Estimates, from a fitted model

Columns: ML-estimated band gap [eV]; ML-estimated ε_0; ML-estimated Debye θ [K]
Hg3Bi2(SF4)2 3.5 24.1 180
N1.6S0.4O 5.9 3.86 210
Cs3GaSb2 1.1 10.9 110
Mo(IO3)2 2.5 14.8 240
BaMgCr1.92La0.08O8 2.4 8.7 360
SrTi0.75V0.25O3 2.3 169 520
Cu1.44Ag0.16Zn1.25Sn0.98Se4 1.0 12.1 240
CuGaRh4S8 0.79 14.1 320
SnSe0.07S1.93 2.1 13.7 230
AlTl2InS4 2.5 27.3 180
Ca0.3Eu0.7Cd2P2 1.2 20.4 260
Rb4Se7 1.4 8.0 150
Ge2Ru 0.36 43.3 440
ZrV2WO9 (space group I4_1/a, #88) 1.7 20.2 440
K3SiO4F3 5.6 6.1 330
InAg0.8Cu0.2S2 1.7 9.6 220
La2Cl0.9F0.1CN3 (space group Cmmm) 3.3 15.5 300
InBi2O4Cl 2.4 22.6 280
Ca2GaTaS6 (space group Fm-3m, #225) 1.8 20.8 300
Sr1.86Ba0.14TiO4 3.5 48.4 500
CuIn0.88Al0.12Se2 1.1 11.6 230
CdS0.07Te0.93 1.5 10.5 160
TlSn1.2Te0.8I5 1.5 16.9 110
CF0.8Cl0.2 4.4 3.21 220